Zr$_4$Cu$_2$BiTe$_9$ in Pmn2$_1$, no. 31 | ML-r2SCAN+rVV10 | interband ε$_2$ at 1.5 eV 13.8
ZrNi$_2$As$_4$ in Fddd, no. 70 | ML-r²SCAN | spectral reflectance R(λ) at 450 nm 50.8 %